Q: What does ML-r2SCAN give for Ta4AlGa (I422, tetragonal)?
A: The plasma energy ħω_p is 3.41 eV.

Q: What does ML-r2SCAN give for Ti2PdZn5 (I4/mmm, tetragonal)?
A: The plasma energy ħω_p is 3.85 eV.

Task: estimate the ML-r2SCAN result for Ni4GeB (Cm, monoclinic).
Answer: plasma energy ħω_p 3.75 eV

Task: estimate the ML-r2SCAN result for Ti2HfZn (P6_3/mmc, hexagonal).
Answer: plasma energy ħω_p 2.61 eV